# Output of a DFT surrogate for materials that may not exist (not calculations)

ML-HSE06 with spin–orbit coupling run on AlGaAs (12.5% Al)/Ge on Si0.75Ge0.25(001) (remark: this method failed a lab check) finished: conduction band offset of the second layer with respect to the first layer = -0.01 eV
ML-r2SCAN with HSE06 band edges run on monoclinic Mg5NiO6 (space group C2/m), Ni_Mg center, in the growth that favours it most (remark: further charges may be stable) finished: defect formation energy with EF halfway between the VBM and CBM = 0.12 eV
ML-r2SCAN+rVV10 run on orthorhombic RbLa2CuSe3S (space group Cmcm) finished: estimated bandgap = 1.35 eV
ML-r2SCAN run on tetragonal BaPt4Tl2 (space group I4/mcm) finished: E_form = -0.40 eV per atom
ML-r2SCAN run on SrScIn2 (space group P4/mmm) finished: E_form = -0.48 eV per atom
ML-r2SCAN+rVV10 run on W0.43Te0.21Se0.36 glass (remark: a learned potential made the glass) finished: formation energy per atom = -0.14 eV per atom
an ML model of a dielectric-dependent hybrid with spin–orbit coupling run on β-Al0.75In0.5Ga0.75O3/β-Al0.25In0.25Ga1.5O3 on β-In0.5Ga1.5O3(010) (remark: this method failed a lab check) finished: valence band offset of the first layer with respect to the second layer = -0.03 eV
ML-r2SCAN run on Co3NiC2 (space group Imm2) finished: E_form = 0.23 eV per atom